Estimates from a network trained on simulations (not first-principles results):

1. YbGa4 (C2/m): ML-r2SCAN meta-GGA reflectance at a wavelength of 650 nm 58.6 %
2. Ho4AgGa12 (Im-3m): ML-r2SCAN meta-GGA small-sphere absorption in water over the 700–1350 nm range 3.12 μm²/μm³
3. GaLuHo2Y2O9 (P3): ML-r2SCAN meta-GGA Fröhlich polaron coupling constant for holes 5.2
4. AlZn3Sc2 (P6_3/mmc): ML-r2SCAN meta-GGA density of states at the Fermi level 0.65 per eV per atom